Estimates, from a fitted model

For each compound: ML-estimated room-temperature thermal conductivity [W/(m K)]; ML-estimated melting point [kelvins]
Hf-Co-Bi compound HfCoBi is 9, 1724
K0.9Na0.1CaF3 is 3.1, 1325
Ti3Ni3O4 (titanium nickel oxide) is 3.6, 1845
Ta0.736Nb0.184As (tantalum niobium arsenide) is 8, 2239
La3MgF11 (lanthanum magnesium fluoride) is 2.6, 1377
PrTaLiKO5 is 1.6, 1754
Tl3Fe3Cu3SbS10 is 1.3, 935
Ga2Ag2TeS3 is 0.78, 1129